compound & functional & energy per unit area to separate the interface into unrelaxed slabs [J/m²] \\
\hline
single-layer GaTe/NbN(100) interface & ML-r2SCAN+rVV10 & 0.86 \\
monolayer arsenene on Cu(110) & ML-r2SCAN+rVV10 & 1.26 \\